Surrogate-model predictions

When the (Mo<sub>W</sub>–Ti<sub>W</sub>) defect complex in tungstenite (tungsten disulfide) (space group P6<sub>3</sub>/mmc, #194) is calculated with surrogate HSE06 (remark: shallow levels aren't counted), the (−2/−1) CTL above the VBM is 0.7 eV.
We ran estimated HSE06 on the (Sr<sub>B</sub>–Be<sub>i</sub>) defect complex in h-boron nitride (space group P6<sub>3</sub>/mmc, #194) (remark: shallow levels aren't counted) and found that its (−2/−1) CTL above the VBM is 5.55 eV.
We ran ML-HSE06 on the (N<sub>O</sub>–Cl<sub>i</sub>) defect complex in cubic yttria (remark: shallow levels aren't counted) and found that its (0/+1) CTL above the VBM is 2.22 eV.
We ran ML-HSE06 on the (Nb<sub>Si</sub>–Va<sub>Si</sub>) defect complex in zircon-type hafnium silicate (remark: shallow levels aren't counted) and found that its (−5/−4) CTL above the VBM is 6.82 eV.
We ran estimated HSE06 on the (Be<sub>i</sub>–O<sub>i</sub>) defect complex in c-indium(III) oxide (remark: shallow levels aren't counted) and found that its (0/+2) CTL above the VBM is 1.44 eV.
We ran surrogate HSE06 on the (Ca<sub>Al</sub>–Zn<sub>Al</sub>) defect complex in alpha-aluminum oxide (remark: shallow levels aren't counted) and found that its acceptor ionization energy (−1/0) is 1.18 eV.
When Fe on Sn's site next to a vacancy of Sn in rutile SnO2 (space group P42/mnm) is calculated with surrogate HSE06 (remark: shallow levels aren't counted), the (−3/−1) CTL above the VBM is 2.28 eV.
When the (S<sub>O</sub>–Cr<sub>i</sub>) defect complex in sinoite (disilicon dinitride oxide) is calculated with surrogate HSE06 (remark: shallow levels aren't counted), the (0/+1) CTL above the VBM is 3.43 eV.
When the (C<sub>N</sub>–Lu<sub>Si</sub>) defect complex in beta-silicon nitride is calculated with surrogate HSE06 (remark: shallow levels aren't counted), the (+1/+2) CTL above the VBM is 0.5 eV.
We ran estimated HSE06 on the (Sn<sub>Ga</sub>–Be<sub>i</sub>) defect complex in gallium nitride (remark: shallow levels aren't counted) and found that its (+1/+3) CTL above the VBM is 2.64 eV.
We ran ML-HSE06 on the (P<sub>N</sub>–H<sub>i</sub>) defect complex in aluminum nitride (remark: shallow levels aren't counted) and found that its (+1/+3) CTL above the VBM is 0.1 eV.
We ran ML-estimated HSE06 on the (Ge<sub>Si</sub>–H<sub>i</sub>) defect complex in 4H-silicon carbide (remark: shallow levels aren't counted) and found that its (−1/+1) CTL above the VBM is 1.85 eV.
When the (Be<sub>Ti</sub>–Ta<sub>Ti</sub>) defect complex in rutile titanium dioxide is calculated with ML-estimated HSE06 (remark: shallow levels aren't counted), the (−1/+1) CTL above the VBM is 0.63 eV.
When the (Se<sub>O</sub>–Be<sub>i</sub>) defect complex in monoclinic hafnia (space group P2<sub>1</sub>/c, #14) is calculated with ML-estimated HSE06 (remark: shallow levels aren't counted), the (0/+2) CTL above the VBM is 4.25 eV.
We ran ML-HSE06 on potassium at an interstitial site paired with vanadium at an interstitial site in 2H-molybdenum disulphide (remark: shallow levels aren't counted) and found that its (+2/+3) CTL above the VBM is 0.45 eV.
We ran ML-HSE06 on C on Ga's site next to W on Ga's site in zinc-blende GaP (space group F-43m) (remark: shallow levels aren't counted) and found that its (+1/+2) CTL above the VBM is 1.02 eV.